Predictions of a model fitted to DFT for real and hypothetical materials:

LaScZn10 (Pmmm) by ML-DFT-r2SCAN => real dielectric function ε1(633 nm) 1
potassium hexafluoroplatinate(IV) (P-3m1) by ML-DFT-r2SCAN => Debye characteristic temperature from the first moment of the phonon spectrum 483 K
V6PtSb (Pm-3) by ML-DFT-r2SCAN => elastic modulus c11 336 GPa
BaCuAuSe2 (Cmme) by ML-r2SCAN+rVV10 => estimated slope of the minimum direct gap vs. ln(V/V0) 3.0 eV
LaSn2 (P6/mmm) by ML-DFT-r2SCAN => imaginary part of the interband dielectric function at 1.25 eV 29
SrZnGe2O6 (P21/c) by ML-r2SCAN + SOC => valence-band spin-splitting energy 0.0 meV
Rb4Ca2CePuSe8 (R-3m) by ML-r2SCAN+rVV10 shifted to the HSE06 gap => birefringence Δn at long wavelengths 0.19
CsKYb2Bi2 (P4mm) by ML-DFT-r2SCAN => max. polar LO freq. 134 1/cm
MnFe5Al6 (Cmmm) by ML-DFT-r2SCAN => Im(ε) at 633 nm 21
LaYGaNi (F-43m) by ML-DFT-r2SCAN => real dielectric function ε1(633 nm) 2
LiMg2AlS4 (P4/nmm) by ML-DFT-HSE06 => electronic polarisability 18 Å³ per formula unit
SrMg4In (Cmcm) by ML-DFT-r2SCAN => C_abs/V of a small sphere in water (400–700 nm) 14 μm²/μm³